Wherever a method is named below, the value is a machine-learned estimate of what it would give, not a calculation or measurement. Some random noise has been added.

At the estimated r²SCAN level, the segregation energy (dopant energy at the best interface site minus that inside the semiconductor) for a single indium atom replacing Si where LaC2 meets Si(001) (remark: an idealized interface) is -0.99 eV.
Result for magnesium substituting for Si placed at the Ni2Ga3-on-Si(001) interface (remark: an idealized interface), estimated r²SCAN level, dopant segregation energy (positive if the dopant prefers the semiconductor interior to every interface site): -2.8 eV.
This section concerns gallium occupying one Si site at the interface of Ti5Sn3 (relaxed from COD 1541129) on Si(111) (remark: an idealized interface), whose segregation energy (final minus initial energy as the dopant leaves the semiconductor interior for the best interface site) in estimated r²SCAN is about -0.75 eV.
Estimated r²SCAN+rVV10 predicts the separation energy per unit area (after relaxation, impurity kept on the side that minimizes the energy) for Pd(111) on ZrO2(210) (polar orthorhombic hafnia structure) with 1.3e15 carbon atoms per square centimetre trapped beneath the film (remark: this method failed a lab check: a work of adhesion's change between two substrates) to be about 0.7 J m-2.
